Learned estimates of DFT results for real and hypothetical materials (not calculations):

According to ML-r2SCAN+U and HSE06, AgYO₂ (C2/m) has an optical dielectric constant of 4.16.
At the ML-r2SCAN and r2SCAN+rVV10 level, Be10B5Se6I5O9 (P-1) shows an optical dielectric constant of 3.73.
According to ML-HSE, PbB5O7F3 (Cmc21) has an optical dielectric constant of 2.57.
According to ML-r2SCAN and r2SCAN+rVV10, AgScTeS (Cc) has an optical dielectric constant of 8.8.